Machine-learning estimates, not calculations

{"formula": "Nb₄O₅(100) [P4₂/nmc] on Y₂BiO₂(101) [I4/mmm]", "xc": "ML-r²SCAN+rVV10", "separation work [J/m²]": 2.55}